Surrogate-model predictions

With surrogate HSE06, we obtain for the In_Hf-Lu_Hf complex in polar orthorhombic HfO2 (remark: shallow levels aren't counted) a 0/-2 level below the conduction band minimum of 5.01 eV.